Machine-learning estimates for possibly hypothetical materials:

ML-r2SCAN+rVV10 with HSE06 band edges run on BiCuS2(001) covered by Li3P(0001) finished: ΔEv (Li3P relative to BiCuS2) = 0.89 eV
ML-r2SCAN+rVV10 with HSE06 band edges run on HfS2(0001) covered by Cu2CdSiTe4(001) finished: ΔEv (Cu2CdSiTe4 relative to HfS2) = 1.45 eV
ML-r2SCAN+rVV10 with HSE06 band edges run on FeP2(010) covered by Ca4As2O(103) finished: ΔEv (Ca4As2O relative to FeP2) = 0.74 eV
ML-r2SCAN+rVV10 with HSE06 band edges run on ZnO(11-20) covered by TlAgTe(101) finished: ΔEv (TlAgTe relative to ZnO) = 1.96 eV
ML-r2SCAN+rVV10 with HSE06 band edges run on ScF3(110) covered by tetragonal HfO2(101) finished: ΔEv (HfO2 relative to ScF3) = 2.72 eV
ML-r2SCAN+rVV10 with HSE06 band edges run on hexagonal GaN(0001)B covered by BaO2H2(001), coincidence cell 2 finished: ΔEv (BaO2H2 relative to GaN) = -2.08 eV
ML-r2SCAN+rVV10 with HSE06 band edges run on Ba2MgWO6(100) covered by InF3(10-11) finished: ΔEv (InF3 relative to Ba2MgWO6) = -3.05 eV
ML-r2SCAN+rVV10 with HSE06 band edges run on CsO(010) covered by BaS(100) finished: ΔEv (BaS relative to CsO) = -0.75 eV
ML-r2SCAN+rVV10 with HSE06 band edges run on Fm-3m LiF(100) on F-43m AlP(110) finished: ΔEv (LiF relative to AlP) = -5.64 eV
ML-r2SCAN+rVV10 with HSE06 band edges run on GeS(100) covered by rhombohedral Ga2O3(0001) finished: ΔEv (Ga2O3 relative to GeS) = -2.63 eV
ML-r2SCAN+rVV10 with HSE06 band edges run on CuGaSe2(110) covered by Si(110), coincidence cell 2 finished: ΔEv (Si relative to CuGaSe2) = 0.38 eV
ML-r2SCAN+rVV10 with HSE06 band edges run on Si(100) covered by CdSiAs2(110), coincidence cell 2 finished: ΔEv (CdSiAs2 relative to Si) = -0.15 eV
ML-r2SCAN+rVV10 with HSE06 band edges run on CaMg2As2(10-11) covered by KInTe2(110) finished: ΔEv (KInTe2 relative to CaMg2As2) = -0.72 eV
ML-r2SCAN+rVV10 with HSE06 band edges run on I4/mmm Bi2O2Se(112) on P42/nmc ZrO2(100) finished: ΔEv (Bi2O2Se relative to ZrO2) = 2.12 eV
ML-r2SCAN+rVV10 with HSE06 band edges run on I41/amd ZrSiO4(100) on Fd-3m Si(111), fit 4 finished: ΔEv (ZrSiO4 relative to Si) = -4.61 eV
ML-r2SCAN+rVV10 with HSE06 band edges run on tetragonal ZrO2(001) covered by SnO(001) finished: ΔEv (SnO relative to ZrO2) = 4.05 eV